Machine-learning estimates, not calculations

formula; symmetry; case; method; remark; result
Ge; -; pair made of a Mn interstitial defect and a Te substitutional; ML-predicted HSE06 hybrid DFT; shallow levels aren't counted; transition level above valence band (+2/+1) 0.43 eV
Si; -; pair made of a Pd substitutional and an In substitutional; estimated HSE06 hybrid DFT; shallow levels aren't counted; transition level above valence band (+1/0) 0.45 eV
monoclinic ZrO₂; P2₁/c; pair made of Zr-site Si and Zr-site Re; surrogate HSE06 hybrid DFT; shallow levels aren't counted; transition level above valence band (+4/+3) 0.05 eV
monoclinic HfO₂; P2₁/c; pair made of a Co interstitial defect and O-site Te; ML-predicted HSE06 hybrid DFT; shallow levels aren't counted; transition level above valence band (+5/+4) 1.13 eV